As for Ti₂CuSe₄, its ML-estimated volume per atom is 20.5 Å³/atom. Note that the room-temperature ML-estimated atomic volume of Hf₃BN₂ is 12.1 Å³. Exercise 4. Use the fact that the ML-estimated volume per atom of Y₅Re₂O₁₂ is 12.1 Å³. Na₂Ge₄H₁₀N₄O₇ possesses an ML-estimated atomic volume of 10.03 Å³. At 300 K, Sr₃Y₄Zr₃Se₁₅ has an ML-estimated volume per atom of 26.5 Å³. Under ambient conditions, Ge4Cu5H2O14 (Pbca) has an ML-estimated atomic volume Ω of 11.39 Å³. By comparison, the ML-estimated volume per atom of GdNiGe is 18.61 Å³ per atom. Ba₃O₂₅P₄RuTa₄'s room-temperature ML-estimated average atomic volume is 14.95 Å³.